# Surrogate-model predictions for materials that may not exist

amorphous Y0.6Al0.4O1.09N0.27 on Si; ML-r²SCAN with hybrid band edges (remark: a learned potential made the glass; this method failed a lab check); conduction band discontinuity (insulator relative to the semiconductor): 1.49 eV
YZr₃ (No. 221); ML-PBEsol + spin-orbit coupling; room-temperature resistivity: 55 μΩ·cm
ordered RaSe₀.₂₅S₀.₇₅ (No. 65); ML-r²SCAN+rVV10 (remark: without LO-TO splitting); highest phonon wavenumber at q = 0 (without LO–TO splitting): 195 cm⁻¹
Au (Fm-3m), dilute Ni solute; ML-r2SCAN; enthalpy of solution from the pure element: 0.54 eV
F₈NbO₂TaZn (No. 15); ML-r²SCAN+rVV10; hole effective mass mp*: 7.3 m_0
Ca₂Mn₂Si₂Sn (No. 12); ML-r2SCAN; formation energy from the elements: -0.46 eV/atom
Ga2SiTe (I-42d), Gd on Ga's site, in the growth that favours it most; ML-r²SCAN with HSE06 band edges (remark: further charges may be stable); defect formation energy at mid-gap: 2.81 eV
Al₂O₅Si (No. 2), Al–Si antisite pair, charge: 0; ML-r2SCAN; energy required to interchange two atoms on nearby lattice sites: 1.59 eV
CaCN₂(011̄2) [R3̄m]/SnSb₂Te₄(0001) [R3̄m] interface; ML-r²SCAN+rVV10 with HSE06 band edges; valence band offset ΔEv (positive if lower in the substrate): -0.87 eV
amorphous Se₈₂Hf₁₈; ML-r²SCAN+rVV10 (remark: a learned potential made the glass); elastic modulus: 21.8 GPa
OsB₂ contact to O-terminated diamond(111); ML-r2SCAN; areal energy density of the interface: -3.53 J m⁻²
LuIr₂(100) [Fd3̄m]/Ca₄Bi₂O(001) [I4/mmm]; ML-r²SCAN+rVV10 (remark: this method failed a lab check); work of separation (WoS): 1.92 J m⁻²